Machine-learning estimates, not calculations

estimated HSE06 predicts that a complex of a nitrogen-for-oxygen substitution and a zinc-for-lanthanum substitution (N_O–Zn_La) in A-type La2O3 (remark: shallow levels aren't counted) has an E_c − ε(6+/4+) of 4.58 eV.

surrogate HSE06 predicts that a complex of a silver-for-gallium substitution and a cadmium-for-gallium substitution (Ag_Ga–Cd_Ga) in GaN (remark: shallow levels aren't counted) has an E_c − ε(0/−) of 2.49 eV.

estimated HSE06 gives a complex of a phosphorus-for-boron substitution and a sulfur-for-nitrogen substitution (P_B–S_N) in c-BN (remark: shallow levels aren't counted) an E_c − ε(3+/+) of 2.75 eV.

ML-estimated HSE06 gives Fe on Zr's site next to N on O's site in monoclinic ZrO2 (space group P21/c) (remark: shallow levels aren't counted) an E_c − ε(4+/3+) of 4.32 eV.